These calculated values have been blurred a little, so none is exact

Within approximate DFT-HSE06, a pair made of a beryllium atom occupying an indium lattice site and a vacancy on the phosphorus sublattice in ZB InP is found to have a binding energy (positive if they attract) (between neutral defects) of 2.12 eV.

A pair made of a carbon atom occupying an oxygen lattice site and a vacancy on the oxygen sublattice in low quartz (O₂Si) was studied in approximate DFT-HSE06 (remark: C_O–v_O(-2) has rearranged away from the named sites), where its binding energy (positive if they attract) (Fermi level at the conduction band's bottom) equals 1.26 eV.

Within approximate DFT-HSE06, a pair made of a chlorine atom occupying a carbon lattice site and the fluorine interstitial in 4H-CSi is found to have a binding energy (positive if they attract) (Cl_C(+2) + F_i(-1) → Cl_C–F_i(+1)) of 1.66 eV.

Within approximate DFT-HSE06, a pair made of antisite nitrogen on the boron sublattice and the hydrogen interstitial in hexagonal BN (remark: some electrons of N_B–H_i(-3) may be the host's own; N_B–H_i(-3) may not be converged; the host may rearrange around N_B(-1)) is found to have a binding energy (positive if they attract) (Fermi level at the conduction band's bottom) of 2.53 eV.

A pair made of a silicon atom occupying a hafnium lattice site and a tantalum atom occupying a hafnium lattice site in ferroelectric orthorhombic HfO₂ was studied in approximate DFT-HSE06, where its binding energy (positive if they attract) (between neutral defects) equals 0.15 eV.

Within approximate DFT-HSE06, a pair made of a boron atom occupying an aluminum lattice site and interstitial nitrogen in wurtzite AlN in P6₃mc is found to have a binding energy (positive if they attract) (B_Al(0) + N_i(-1) → B_Al–N_i(-1)) of 1.48 eV.